Machine-learning estimates, not calculations

3C-SiC, complex of Al substituting for Si and H replacing a C atom
functional: ML-estimated HSE06
remark: shallow levels aren't counted
transition level above valence band (+1/0): 0.01 eV

wurtzite GaN (P63mc), H interstitial and Hf substituting for Ga side by side
functional: surrogate HSE06
remark: shallow levels aren't counted
+2/0 ionization level above the VBM: 2.1 eV